Properties predicted by machine learning for known or invented materials (not calculations):

Calculations on Tl$_{2}$MoO$_{6}$ (P6$_{4}$22) with ML-r2SCAN+U and HSE06 yield a low-frequency dielectric constant of 33.0.

With ML-r2SCANh, we obtain for LiBiZnO$_{4}$ (Imma) a low-frequency dielectric constant of 11.4.

With ML-r2SCAN, we obtain for NaGaCr$_{2}$O$_{8}$ (C2/m) a low-frequency dielectric constant of 8.0.

With ML-r2SCAN+U and HSE06, we obtain for Mg$_{2}$VPbO$_{4}$ (P2$_{1}$/c) a low-frequency dielectric constant of 18.6.

Calculations on ZnNi$_{7}$Sb$_{24}$O$_{48}$ (R3) with ML-r2SCAN+U and HSE06 yield a low-frequency dielectric constant of 19.1.

With ML-r2SCAN, we obtain for Li$_{5}$Nb$_{6}$O$_{18}$ (P1) a low-frequency dielectric constant of 39.3.

With ML-r2SCAN+U and HSE06, we obtain for NiFeSiO$_{4}$ (Pnma) a low-frequency dielectric constant of 8.4.

Calculations on CaBiO$_{2}$(NO$_{3}$) (Cm) with ML-r2SCAN yield a low-frequency dielectric constant of 10.2.

Calculations on Ac$_{2}$In$_{4}$SnSe$_{3}$I$_{8}$ (P4$_{2}$/mnm) with ML-r2SCAN yield a low-frequency dielectric constant of 28.2.

With ML-r2SCAN and r2SCAN+rVV10, we obtain for Sc$_{4}$Zn$_{4}$Se$_{5}$S$_{7}$ (P2$_{1}$/c) a low-frequency dielectric constant of 15.5.

Calculations on SrTe$_{2}$O$_{5}$ (P-1) with ML-r2SCAN yield a low-frequency dielectric constant of 12.5.

Calculations on CsCaPS$_{4}$ (P2$_{1}$) with ML-r2SCAN and r2SCAN+rVV10 yield a low-frequency dielectric constant of 7.5.

With ML-r2SCAN, we obtain for CsCdScF$_{6}$ (Imma) a low-frequency dielectric constant of 8.8.

With ML-r2SCAN and r2SCAN+rVV10, we obtain for C$_{8}$H$_{9}$NO$_{5}$S (P-1) a low-frequency dielectric constant of 4.14.

Calculations on Ca$_{3}$Cd$_{4}$SnTe$_{8}$ (R3m) with ML-r2SCAN+rVV10 yield a low-frequency dielectric constant of 17.8.

Calculations on MgZrF$_{6}$ (R-3) with ML-r2SCAN+U and HSE06 yield a low-frequency dielectric constant of 5.71.

With ML-r2SCAN, we obtain for La$_{2}$CrN$_{4}$ (Pnma) a low-frequency dielectric constant of 28.3.

Calculations on Rb$_{2}$Ti$_{2}$CdTe$_{4}$O$_{14}$ (P2$_{1}$2$_{1}$2) with ML-r2SCAN yield a low-frequency dielectric constant of 20.8.

With ML-r2SCAN, we obtain for LuNbO$_{4}$ (C2/m) a low-frequency dielectric constant of 15.6.

With ML-r2SCAN, we obtain for Y2AlLuO6 (C2/m) a low-frequency dielectric constant of 19.8.

With ML-r2SCAN and r2SCAN+rVV10, we obtain for ordered AsSe$_{0.5}$S$_{2.5}$ (P1) a low-frequency dielectric constant of 7.1.

With ML-r2SCAN, we obtain for BiCu2O2(PO4) (Pnma) a low-frequency dielectric constant of 16.0.

Calculations on Rb$_{3}$Na$_{3}$Mg$_{2}$V$_{2}$Br$_{18}$ (P6$_{3}$/mmc) with ML-r2SCAN+U+rVV10 and HSE06 yield a low-frequency dielectric constant of 8.2.

With ML-r2SCAN and r2SCAN+rVV10, we obtain for Ba$_{3}$Lu$_{2}$O$_{5}$Se (P4/mmm) a low-frequency dielectric constant of 24.9.

With ML-r2SCAN+U and HSE06, we obtain for RbZn$_{2}$VMoO$_{8}$ (P2$_{1}$/c) a low-frequency dielectric constant of 6.8.

Calculations on CuGa$_{2}$O$_{4}$ (P2$_{1}$/m) with ML-r2SCAN and r2SCAN+rVV10 yield a low-frequency dielectric constant of 11.9.

With ML-r2SCAN and r2SCAN+rVV10, we obtain for ZnBe4Te5 (C2/c) a low-frequency dielectric constant of 8.8.

Calculations on SrLaMgFeO$_{6}$ (Imma) with ML-r2SCAN0 yield a low-frequency dielectric constant of 24.7.

With ML-r2SCAN, we obtain for Y$_{2}$CdBr$_{6}$Cl$_{2}$ (P2/m) a low-frequency dielectric constant of 6.6.

Calculations on LiMoAsO$_{6}$ (R3) with ML-r2SCAN yield a low-frequency dielectric constant of 25.7.

Calculations on BaMgBiH (P3m1) with ML-r2SCAN yield a low-frequency dielectric constant of 15.5.

Calculations on Ca(NO$_{3}$)$_{2}$·H$_{2}$O (P2$_{1}$/c) with ML-r2SCAN0 yield a low-frequency dielectric constant of 4.91.